Machine-learning estimates, not calculations

| Compound | Theory | Interface separation energy [J/m2] |
|---|---|---|
| HfTe2(0001)/LaZn(111) interface | ML-estimated r2SCAN+rVV10 | 1.2 |